- Dy₂O₃ (dysprosium oxide) [Pbcn]: ML-r2SCAN0 ΔEf -3.90 eV atom⁻¹
- ZnCaGe₂As₄ [I-4]: ML-HSE06+D3 ΔEf -0.27 eV atom⁻¹
- Ti₅InSb₂ (titanium indium antimonide) [I4/mcm]: ML-DFT (r2SCAN) ΔEf -0.49 eV atom⁻¹
- Rh-V-Al compound Rh₂VAl [Fm-3m]: ML-DFT (r2SCAN) ΔEf -0.75 eV atom⁻¹
- Sn₂As₂PbF₁₄ [P3c1]: ML-DFT (r2SCAN) ΔEf -2.39 eV atom⁻¹
- Mg-Zn-Pd-Pt compound Mg₂ZnPd₁₂Pt₆ [C2/m]: ML-DFT (r2SCAN) ΔEf -0.29 eV atom⁻¹
- Ta-Ru-Rh compound Ta₄Ru₅Rh [P-1]: ML-DFT (r2SCAN) ΔEf -0.40 eV atom⁻¹
- Cr-Pd compound CrPd [P4/mmm]: ML-DFT (r2SCAN) ΔEf -0.14 eV atom⁻¹
- Ta₂Nb₃Ni₃As₃₆W₁₅ [Pmmm]: ML-DFT (r2SCAN) ΔEf -0.23 eV atom⁻¹
- Pt₁₅WSe₁₆ (platinum tungsten selenide) [Fmm2]: ML-DFT (r2SCAN) ΔEf -0.33 eV atom⁻¹
- Zr2CdO [P63/mmc]: ML-DFT-PBEsol ΔEf -1.38 eV atom⁻¹
- Li₃IrO₄ (lithium iridium oxide) [C2/m]: ML-DFT (r2SCAN) ΔEf -1.66 eV atom⁻¹
- AgCdCsAs₆S₅ [Cmm2]: ML-r2SCAN+rVV10 ΔEf -0.35 eV atom⁻¹
- Hf2TaLa3 [P-3m1]: ML-DFT (r2SCAN) ΔEf 0.20 eV atom⁻¹
- YMnNiZn2 [Imm2]: ML-DFT (r2SCAN) ΔEf -0.29 eV atom⁻¹
- Cu2HfS3 [P21/m]: ML-optB86b-vdW ΔEf -0.89 eV atom⁻¹
- Ni-Pd-Au compound Ni₄PdAu₃ [P4/mmm]: ML-DFT (r2SCAN) ΔEf 0.09 eV atom⁻¹
- CoNi3N [Pm-3m]: ML-DFT (r2SCAN) ΔEf 0.09 eV atom⁻¹
- Zn₃In₆Si₇Sn₂Ir₁₅ [Cmc2₁]: ML-DFT (r2SCAN) ΔEf -0.46 eV atom⁻¹
- AgAs3Rh6Se15 [C2/c]: ML-DFT (r2SCAN) ΔEf -0.44 eV atom⁻¹
- AmZn₃As₃ (americium zinc arsenide) [P6₃/mmc]: ML-r2SCAN+rVV10 ΔEf -0.56 eV atom⁻¹
- Sr-Rh-Pd-Sn compound Sr₂RhPd₃Sn₄ [P-4m2]: ML-DFT (r2SCAN) ΔEf -0.71 eV atom⁻¹
- NbMg₂YCa₆O₁₂ [Fm-3m]: ML-DFT (r2SCAN) ΔEf -3.19 eV atom⁻¹
- AcCaAsH₂ [Cmcm]: ML-DFT (r2SCAN) ΔEf -1.09 eV atom⁻¹